Within ML-r²SCAN+U, FeSeO4Br (C2/c, #15) (remark: without LO-TO splitting) is found to have a top optical phonon of 894 cm-1. NbNOF6 (P4_2cm, #101) was studied in ML-r²SCAN+rVV10 (remark: without LO-TO splitting), where its top optical phonon equals 1986 cm-1. MoSr3O6 (R-3, #148) was studied in ML-r2SCAN (remark: without LO-TO splitting), where its top optical phonon equals 752 cm-1. Within ML-r2SCAN, β-Sr2GeN2 (remark: without LO-TO splitting) is found to have a top optical phonon of 644 cm-1.